Estimated by a model fitted to DFT

When the interface between Sb(0001) and HfC(110) is calculated with ML-r2SCAN+rVV10 (remark: this method has passed no lab check, and failed one on pairs that react), the work of separation is 1.89 J/m². When a SrMg(100) (Pm-3m)/CsAgO(110) (I4/m) junction is calculated with ML-r2SCAN+rVV10 (remark: this method failed a lab check: work of separation), the work of separation is 0.88 J/m².